Ba2GaNi2Sn4Pd (space group No. 129) by ML-r2SCAN -> Poisson ratio 0.308
MgZn4S5 (space group No. 82) by ML-r2SCAN+rVV10 and r2SCAN -> largest harvesting figure 0.49 GPa
Ba2Zn3O5 (space group No. 71) by ML-r2SCAN -> total infrared intensity 6386 km/mol
Zr7NbRh5Au (space group No. 147) by ML-r2SCAN -> interband ε2 (0.5 eV) 99
ScTiCu4Au2 (space group No. 123) by ML-r2SCAN -> colour CIELAB (L*) 73.7
Li2ZrO3 (space group No. 63) by ML-r2SCAN shifted to the HSE06 gap -> birefringence at long wavelengths 0.077
Cr4PaO4Cl2 (space group No. 176) by ML-r2SCAN+rVV10 -> volume 14.9 Å³/atom
Mg12Sn4Ir4Pd (space group No. 12) by ML-r2SCAN -> unscreened plasma energy of free electrons 3.45 eV